| crystal | symmetry | case | functional | remark | result |
|---|---|---|---|---|---|
| WB2(0001)/Cu(111) interface, lattice match 2 | - | - | ML-r2SCAN+rVV10 | this method failed a lab check | work of separation 4.37 J/m² |
| CaAg4Au3O12 | Pmmm | (100) surface | ML-RPBE | - | DFT-RPBE NH adsorption energy 1.04 eV |